Machine-learning estimates, not calculations

With estimated r²SCAN+rVV10, we obtain for the Sr(10-10)/FePt(101) interface a work of separation of 2.44 J/m². With estimated r²SCAN+rVV10, we obtain for the ZnGeO3(0001)/Ge2Sb2Te5(0001) interface a work of separation of 0.44 J/m². With estimated r²SCAN+rVV10, we obtain for Ga(010) on Ta2Si(112) (CuAl2 structure) (remark: this method has passed no lab check, and failed one on pairs that react) a work of separation of 2.9 J/m². Calculations on the CaTi2O4(010)/ZnGeN2(100) interface with estimated r²SCAN+rVV10 (remark: this method failed a lab check: work of separation) yield a work of separation of 2.42 J/m². With estimated r²SCAN+rVV10, we obtain for Pm-3m ScPt3(100) on P-62m SrP(10-10) (remark: this method failed a lab check: work of separation) a work of separation of 2.59 J/m². With estimated r²SCAN+rVV10, we obtain for the NbTe2(10-1)/BaSnF6(01-12) interface (remark: this method failed a lab check: work of separation) a work of separation of 0.25 J/m². With estimated r²SCAN+rVV10, we obtain for the LaNi2(111)/TaN(11-20) [P-6m2] interface a work of separation of 3.47 J/m². With estimated r²SCAN+rVV10, we obtain for the Ca3SnO(100)/BaCl2(100) interface a work of separation of 0.61 J/m². Calculations on the SnO2(110)/MnF2(100) interface with estimated r²SCAN+rVV10 yield a work of separation of 1.07 J/m². With estimated r²SCAN+rVV10, we obtain for the TiN(100)/ThIr5(10-10) interface a work of separation of 2.41 J/m². With estimated r²SCAN+rVV10, we obtain for the YSi(010)/Ti6Ge5(011) interface a work of separation of 2.18 J/m². Calculations on the CuAl2(101)/Ba2Bi2O5(100) interface with estimated r²SCAN+rVV10 (remark: this method failed a lab check: work of separation) yield a work of separation of 1.3 J/m². Calculations on I41md NbP(101) on Ibam Ti6Ge5(011) with estimated r²SCAN+rVV10 yield a work of separation of 3.51 J/m². With estimated r²SCAN+rVV10, we obtain for Na(110) on RuB2(110) (ruthenium diboride structure) (remark: this method has passed no lab check, and failed one on pairs that react) a work of separation of 1.79 J/m². Calculations on the ScS(100)/KLaO2(0001) interface with estimated r²SCAN+rVV10 (remark: this method failed a lab check: work of separation) yield a work of separation of 0.23 J/m². Calculations on the Ti3AlC2(0001)/Ta2C(0001) interface with estimated r²SCAN+rVV10 yield a work of separation of 5.36 J/m². Calculations on the Ru5Si3(110)/CoF2(100) interface with estimated r²SCAN+rVV10 (remark: this method failed a lab check: work of separation) yield a work of separation of 1.07 J/m². With estimated r²SCAN+rVV10, we obtain for the Ag2F(10-10)/XeF2(101) interface (remark: this method failed a lab check: work of separation) a work of separation of 0.45 J/m². With estimated r²SCAN+rVV10, we obtain for I4/mmm In(101) on P63/mcm Y5Si3(0001) a work of separation of 2.26 J/m². With estimated r²SCAN+rVV10, we obtain for Fm-3m Pb(100) on Cmmm Ta5B6(010) a work of separation of 2.02 J/m². With estimated r²SCAN+rVV10, we obtain for the Zr9S2(101)/W2C(010) interface a work of separation of 5.01 J/m². Calculations on the FeNi3(110)/Mo(110) interface with estimated r²SCAN+rVV10 yield a work of separation of 5.26 J/m². With estimated r²SCAN+rVV10, we obtain for the Nb3Pt(111)/PtSe2(0001) interface a work of separation of 2.78 J/m². With estimated r²SCAN+rVV10, we obtain for the V2GaC(0001)/TiSi2(111) [Fddd] interface a work of separation of 4.04 J/m². With estimated r²SCAN+rVV10, we obtain for the Os(10-10)/PdHg(101) interface a work of separation of 3.22 J/m². With estimated r²SCAN+rVV10, we obtain for the BaMg2As2(0001)/CdTe(111)A interface a work of separation of 0.82 J/m². With estimated r²SCAN+rVV10, we obtain for the Mo2C(010)/CuS2(110) interface a work of separation of 3.29 J/m². Calculations on Cmcm ScGe2(021) on F-43m ZnSe(110) with estimated r²SCAN+rVV10 (remark: this method failed a lab check: work of separation) yield a work of separation of 1.01 J/m². Calculations on the RbLuSe2(10-14)/MgAl2Se4(0001) interface with estimated r²SCAN+rVV10 yield a work of separation of 0.22 J/m². Calculations on the CuS(0001)/NbSb2(20-1) interface with estimated r²SCAN+rVV10 yield a work of separation of 1.24 J/m². Calculations on the TaSi2(10-10)/NbC(100) interface with estimated r²SCAN+rVV10 yield a work of separation of 2.57 J/m². With estimated r²SCAN+rVV10, we obtain for the Sr2Ge(001)/SrCuAs(11-20) interface a work of separation of 0.97 J/m².